BaAg2Sb2 (I4/mmm) / ML-DFT-r2SCAN / RMS Fermi velocity: 4.9 ×10⁵ m/s
YNi2Ge2 (No. 129) / ML-DFT-r2SCAN / RMS Fermi velocity: 5.2 ×10⁵ m/s
YAg2Zn2 (Cm) / ML-DFT-r2SCAN / RMS Fermi velocity: 6.7 ×10⁵ m/s
Y3Sc2Pd2 (Cmmm) / ML-DFT-r2SCAN / RMS Fermi velocity: 2.7 ×10⁵ m/s